Estimated by a model fitted to DFT

ML-r²SCAN+rVV10 run on Cmcm Fe3Al2Si4(010) on Cmcm Sr2Ta2O7(010) (remark: this method failed a lab check: work of separation) finished: work of separation = 1.2 J/m²
ML-r²SCAN+rVV10 run on Pt(001) on Li2CO3(001) (zabuyelite structure) (remark: this method failed a lab check: a work of adhesion's change between two substrates) finished: work of separation = 0.53 J/m²
ML-r²SCAN+rVV10 run on ZrRh3(100) [Pm-3m]/HoS(100) [Fm-3m] junction finished: work of separation = 2.99 J/m²
ML-r²SCAN+rVV10 run on Ni3Sn4(100) [C2/m]/TaS2(0001) [P6_3/mmc] junction finished: work of separation = 1.62 J/m²